Machine-learning estimates, not calculations

Ca₃SnO(110) deposited on Ca₃PN(110) by estimated r²SCAN+rVV10 => work of separation 2.04 J/m^2
Im-3m Na(100) on Fd-3m Fe3O4(100) by estimated r²SCAN+rVV10 => work of separation 1.26 J/m^2
Mo₅Si₃(110) deposited on RbLuO₂(101̄4) by estimated r²SCAN+rVV10 (remark: this method failed a lab check: work of separation) => work of separation 1.04 J/m^2
YPd₃(100) deposited on CdTe(100) by estimated r²SCAN+rVV10 (remark: this method failed a lab check: work of separation) => work of separation 1.55 J/m^2
MgCu₂(111) deposited on TiTe₂(0001) by estimated r²SCAN+rVV10 => work of separation 1.19 J/m^2
Au(111) deposited on BaNb₂O₆(010) by estimated r²SCAN+rVV10 (remark: this method failed a lab check: work of separation) => work of separation 0.48 J/m^2
P42/m PdS(101) on Fm-3m RbCl(110) by estimated r²SCAN+rVV10 => work of separation 0.68 J/m^2
TiC(100) deposited on Pt(111) by estimated r²SCAN+rVV10 => work of separation 3.64 J/m^2